## a-Hf₀.₄₉Al₀.₄₅Y₀.₀₆O₁.₇₄₅
ML-DFT (r2SCAN) results
remark: a learned potential made the glass
static relative permittivity: 14.6

## K3Rb9Tl4F16 (C2), Rb on Tl's site, in the growth that favours it most
ML-r²SCAN with HSE06 band edges results
remark: further charges may be stable
defect formation energy at mid-gap: -0.04 eV

## K₅V₂In₂Co₂H₁₄ (P-4)
ML-r²SCAN+rVV10 results
E_form: -0.19 eV atom⁻¹

## bilayer V2CS2
ML-r²SCAN+rVV10 results
remark: this method failed a lab check
separation energy per unit area: 0.401 J/m^2

## a-Hf₀.₅₇Zr₀.₂₅Y₀.₁₈O₁.₉₁
ML-r²SCAN with HSE06's shift results
remark: a learned potential made the glass; this method failed a lab check
predicted optical gap E_opt from Tauc extrapolation: 5.32 eV

## ScAs(100)/hexagonal BN(0001) stack
ML-r²SCAN+rVV10 with HSE06 band edges results
remark: this method failed a lab check
Schottky barrier height for electrons: 2.88 eV

## Rh in Pt at 600 K
ML-DFT (r2SCAN) results
free energy of solute segregation to grain boundaries: 0.07 eV

## Na₃Li₃MnCl₈ (R3m)
ML-r²SCAN+rVV10 results
m_e*: 7.1 m0

## As₂O₃ (P-1)
ML-DFT (r2SCAN) results
electronic part of the relative permittivity (ε_el): 3.71

## WClF (C2/m)
ML-r²SCAN+U+rVV10 results
m_h*: 4.1 m0

## C17H13FO4S (P-1)
ML-hybrid DFT (HSE06) results
predicted bandgap energy: 4.02 eV

## LaH₂(111) with a Co₂FeAl(111) overlayer
ML-r²SCAN+rVV10 results
remark: this method failed a lab check
work of separation per unit area: 2.57 J/m^2

## CuC₁₀N₂H₁₀I₂ (C2/m)
ML-r²SCAN+rVV10 results
elastic shear modulus: 6.1 GPa

## CuPd₂ (I4/mmm)
ML-DFT (r2SCAN) results
unscreened plasma frequency: 6.32 eV

## HfPd₂Te₃ (P2₁/m), (10-1) facet
ML-DFT (r2SCAN) results
meta-GGA (r2SCAN) adsorption energy for *H: 0.39 eV

## Hf/ZnSe(001)
ML-DFT (r2SCAN) results
interfacial energy per unit area (γ_int): -0.34 J/m^2